Machine-learning estimates, not calculations

monoclinic HfO₂, interstitial nitrogen complexed with beryllium on the hafnium site
functional: ML-HSE06
association energy (Fermi energy at the conduction band edge, energy cost of separating the pair): -0.75 eV